Predictions of a model fitted to DFT for real and hypothetical materials (not first-principles results).

ML-HSE06, on the structure from r2SCAN run on CdSn2O5 (Cmc21) finished: high-frequency relative permittivity = 3.8
ML-r2SCAN+rVV10 with HSE06 band edges run on Mg₂PN₃(100) [Cmc2₁]/SnSe₂(0001) [P3̄m1] heterointerface finished: barrier height for holes going from Mg₂PN₃ to SnSe₂ = 0.4 eV